Estimated by a model fitted to DFT

silicon-I, defect pair of the Cl interstitial and a substitutional Zn dopant
functional: ML-estimated HSE06
association energy (> 0 is attractive) for Fermi level at the conduction band minimum: 1.44 eV

zinc-blende indium(III) phosphide, defect pair of Ga on the P site and As on the In site
functional: ML-HSE06
association energy (> 0 is attractive) for (As_In–Ga_P)•• from As_In•• + Ga_P×: 1.07 eV

IGZO (P2/m), defect pair of Si on the O site and Nb on the In site, alloy with ordered site occupancy
functional: surrogate HSE06
association energy (> 0 is attractive) for (Nb_In–Si_O)• from Nb_In•• + Si_O′: 1.24 eV

α-aluminum oxide, defect pair of the Ni interstitial and Zn on the Al site
functional: ML-estimated HSE06
association energy (> 0 is attractive) for (Zn_Al–Ni_i)••• from Zn_Al× + Ni_i•••: 0.8 eV

low quartz (silicon dioxide), defect pair of B on the Si site and As on the O site
functional: estimated HSE06
association energy (> 0 is attractive) for neutral pair from neutral constituents: 3.8 eV

cubic Y2O3 (Ia-3), Ti on Y's site next to interstitial Mn
functional: surrogate HSE06
association energy (> 0 is attractive) for (Ti_Y–Mn_i)′′ from Ti_Y′ + Mn_i′: 0.47 eV

c-indium(III) oxide, defect pair of Mo on the In site and Mo on the In site
functional: ML-HSE06
association energy (> 0 is attractive) for neutral pair from neutral constituents: -0.67 eV

w-aluminum nitride, defect pair of Ca on the Al site and As on the N site
functional: ML-estimated HSE06
association energy (> 0 is attractive) for (As_N–Ca_Al)′ from As_N× + Ca_Al′: -0.27 eV

α-germanium, defect pair of the F interstitial and the C interstitial
functional: estimated HSE06
association energy (> 0 is attractive) for Fermi level in the middle of the gap: 1.06 eV

HZO (Pc), defect pair of C on the O site and Be on the Hf site, alloy with ordered site occupancy
functional: estimated HSE06
association energy (> 0 is attractive) for (Be_Hf–C_O)•• from Be_Hf′′ + C_O••••: 4.09 eV

zinc-blende ZnSe (F-43m), defect pair of Si on the Zn site and N on the Se site
functional: ML-HSE06
association energy (> 0 is attractive) for (N_Se–Si_Zn)′ from N_Se′ + Si_Zn×: 0.68 eV

antiferrodistortive STO, defect pair of Ca on the Ti site and C on the O site
functional: ML-estimated HSE06
association energy (> 0 is attractive) for (C_O–Ca_Ti)′ from C_O• + Ca_Ti′′: 0.29 eV

zinc-blende SiGe (F-43m), C on Si's site next to interstitial Be, an ordered alloy
functional: ML-predicted HSE06
association energy (> 0 is attractive) for neutral pair from neutral constituents: 0.67 eV

anatase (titania), defect pair of the Mn interstitial and W on the Ti site
functional: ML-HSE06
association energy (> 0 is attractive) for (W_Ti–Mn_i)•••••• from W_Ti•• + Mn_i••••: -0.68 eV

sinoite (disilicon dinitride oxide), defect pair of Nb on the Si site and Ba on the Si site
functional: ML-HSE06
association energy (> 0 is attractive) for Fermi level at the valence band maximum: 0.31 eV

baddeleyite (zirconium dioxide), defect pair of the Cr interstitial and F on the O site
functional: ML-estimated HSE06
association energy (> 0 is attractive) for Fermi level at the conduction band minimum: 0.54 eV